These calculated values have been blurred a little, so none is exact

Compound, Symmetry, System, Method, Remark, Result
wurtzite AlN, -, calcium in place of one aluminum atom paired with a hafnium atom occupying an aluminum site, approximate HSE06, -, transition level for 0/-1 relative to the VBM 6.09 eV
wurtzite GaN, P63mc, nearest-neighbour configuration of substitutional Sc on the Ga site and an interstitial N atom, approximate HSE06, -, E(0/-1) − E_VBM 2.86 eV
bulk 2H-WSe2, -, N_Se-V_Se pair, approximate HSE06, N_Se–v_Se(-2) has its parts in two layers, -1/-2 thermodynamic level (from VBM) 1.14 eV
CuAu-I ordered InGaAs2, -, "V_Ga defect directly beside a vacancy left by a missing As atom, an ordered alloy", approximate HSE06, -, 0/-2 level relative to the VBM 0.52 eV
"Hf0.5Zr0.5O2 in hafnia's polar orthorhombic form, with Hf and Zr in alternate (001) planes", -, substitutional La on the Zr site paired with substitutional C on the O site at nearest-neighbour distance, approximate HSE06, -, ε(+1/0) − E_V 2.91 eV
α-Al2O3, R-3c, complex of substitutional fluorine on the oxygen sublattice and an aluminum vacancy, approximate HSE06, -, -1/-2 thermodynamic level (from VBM) 1.19 eV
4H-SiC, -, silicon vacancy, approximate HSE06, v_Si can rearrange into a lower defect, energy of the -1/-2 transition above the valence band top 2.51 eV
zinc-blende GaAs, -, nearest-neighbour configuration of the Ga_As substitutional defect and B substituting for Ga, approximate HSE06, B_Ga–Ga_As(-2) can rearrange into a lower defect; B_Ga–Ga_As can rearrange into a lower defect, ε(-1/-2) above the valence band maximum 0.47 eV
wurtzite BeO, -, B substituting for Be, approximate HSE06, B_Be(-4) can rearrange into a lower defect; B_Be(-4) may not be converged, transition level above valence band (-3/-4) 8.96 eV
bulk 2H-MoS2, -, W_Mo substitutional defect and N at a site normally held by S side by side, approximate HSE06, -, transition level for 0/-1 relative to the VBM 0.18 eV
monoclinic HfO2, -, nearest-neighbour pair of Ti on the Hf sublattice and one N atom in an interstitial position, approximate HSE06, Ti_Hf–N_i(-3) can rearrange into a lower defect; Ti_Hf–N_i can rearrange into a lower defect, E(-1/-3) − E_VBM 3.77 eV
B3 AlAs, -, vacancy on the Al site, approximate HSE06, v_Al(+1) can rearrange into a lower defect; v_Al can rearrange into a lower defect, (+1/0) level measured from the valence band maximum 0.17 eV